Ca₃NiO₄ in Pm3̄m, No. 221, at 300 K by ML-r2SCAN+U → median mean free path (MFP) of heat-conducting phonons 57 nm